Compound, Symmetry, Theory, Result
MgTl₃AgIr₃Pd₂Au₂, "Imm2, #44", ML-r2SCAN meta-GGA, estimated energy gap 0.0 eV
(1 1 1) Y₁₀Al₃Sn₂C₅ surface, "C2/m, #12", ML-RPBE, adsorption energy of atomic hydrogen at the GGA-RPBE level -0.9 eV